Output of a DFT surrogate for possibly hypothetical materials (not calculations)

[ML-DFT (r2SCAN)] Zr4Ga2Ag9Si (space group R-3): plasma frequency = 2.51 eV
[ML-DFT (r2SCAN)] amorphous SiO2/HfO2 with an oxide layer of Y, at 3.6×10¹⁴ cations/cm² (remark: a learned potential made the glass; this method failed a lab check; the HfO2 is largely crystalline): shift in threshold voltage = -0.389 V
[ML-r2SCAN+rVV10] hexagonal Hf5Al3N(10-10)/β-WP2(021) (remark: this method failed a lab check): separation work = 3.20 J m⁻²
[ML-r2SCAN+rVV10] C14Br14ClNO2 (space group P-1): hole mass = 6.1 m_0
[ML-HSE06 on a learned potential's paths] CrNaGe2O6 (space group C2/c), migration of the chromium vacancy, ion charge: 2, path: the easiest: Em = 2.75 eV
[ML-DFT (r2SCAN)] Br in Cu at 800 K: grain boundary segregation free energy = -1.10 eV
[ML-r2SCAN+rVV10] amorphous Ti15.4Si9Nb7.7O67.9 (remark: a learned potential made the glass): mass density (ρ) = 3.51 g/cc
[ML-r2SCAN with hybrid band edges] SiGe channel with an a-Hf0.6N0.4O1.8 dielectric (remark: a learned potential made the glass; this method failed a lab check): CBO (barrier for electrons) = 1.38 eV
[ML-HSE06+SOC] ZnO/AlGaN (Al fraction 0.3125) heterojunction (substrate: GaN(0001)) (remark: this method failed a lab check): VBO (ZnO relative to Al0.3125Ga0.6875N) = 0.31 eV
[ML-hybrid DFT (HSE06)] Ca2HfO4 (space group P4122): estimated energy band gap = 5.99 eV
[ML-r2SCAN with hybrid band edges] single-layer WS2 channel with an a-Ti0.8Er0.2O1.63N0.18 dielectric (remark: a learned potential made the glass; this method failed a lab check; 4f levels left out): CBO (barrier for electrons) = 0.41 eV
[ML-DFT (r2SCAN)] NiTiGe2 (space group Cmcm) (remark: without LO-TO splitting): highest Γ-point phonon frequency = 313 cm⁻¹
[an ML model of a dielectric-dependent hybrid+SOC] LaScO3/Ba0.5Sr0.5Hf0.25Sn0.75O3 heterojunction (substrate: LaInO3(001)) (remark: this method failed a lab check): VBO (LaScO3 relative to Ba0.5Sr0.5Hf0.25Sn0.75O3) = 0.54 eV
[ML-r2SCAN+U and HSE06] Pu2Ni4Pb2Br3F14 (space group Pccm): static dielectric constant κ = 13.9
[ML-r2SCAN+rVV10] amorphous gallium-arsenic-selenium (7 at.% Ga, 17 at.% As and 76 at.% Se) (remark: a learned potential made the glass): mass density (ρ) = 4.37 g/cc
[ML-DFT (r2SCAN)] Na2Tl (space group C2221): mean linear CTE at room temperature = 36.6 ×10⁻⁶ K⁻¹
[ML-DFT (r2SCAN)] Gd3SbO7 (010) surface (space group P-1): E_vac − E_VBM = 5.42 eV
[ML-DFT (r2SCAN)] WVScO7 (space group P1): optical dielectric constant = 4.29
[ML-r2SCAN+rVV10] hexagonal CuS(0001)/wurtz-kesterite Ag2ZnSiS4(010) (remark: this method failed a lab check): separation work = 0.69 J m⁻²
[ML-DFT (r2SCAN)] crystalline V3ScN4 on amorphous ZrO2 (remark: a learned potential made the glass; this method failed a lab check): WF_eff = 3.76 eV
[ML-r2SCAN with hybrid band edges] 4H-SiC channel with an a-Hf0.7Y0.3O1.85 dielectric (remark: a learned potential made the glass; this method failed a lab check): CBO (barrier for electrons) = 0.68 eV
[ML-DFT (r2SCAN)] Ho3BiO6 (space group Ia-3), (111) surface (remark: 4f levels left out): E_vac − E_VBM = 4.90 eV
[ML-DFT (r2SCAN)] Zr9Zn8LiC18 (space group P3m1): modulus of elasticity in shear = 95 GPa
[ML-hybrid DFT (HSE06)] Pd8Sn6Nb5Se18 (space group P4/mmm): estimated energy band gap = 0.00 eV
[ML-DFT (r2SCAN)] Hf2ScTlN2 (space group P63/mmc), neutral scandium vacancy (V(Sc)), Sc-rich: E_f = 3.52 eV
[an ML model of the study of adsorption in HSE06 (starting from r2SCAN's structures)] AgNi14Si (001) surface (space group I4/mmm): sulfur adsorption energy calculated with the HSE06 hybrid functional = -2.01 eV
[ML-DFT (r2SCAN)] Rh2CoTe2 (space group Ibam): formation energy per atom = -0.16 eV per atom
[ML-r2SCAN with HSE06 band edges] MoSn2O7 (space group P21), tin vacancy (V(Sn)) (remark: further charges may be stable): (0/−) charge transition level above the VBM = 1.71 eV
[ML-optB86b-vdW] PbMn4S8 (space group R-3m): formation energy per atom = -0.57 eV per atom
[ML-DFT (r2SCAN)] Re2HgO8 (space group Immm): modulus of elasticity in shear = 8.8 GPa
[ML-DFT (PBEsol)] Sc5O5N (space group C2/m): room-temperature resistivity = 16.6 micro-ohm cm
[ML-DFT (r2SCAN)] W2ZnLi2O8 (space group P-1): formation energy per atom = -2.29 eV per atom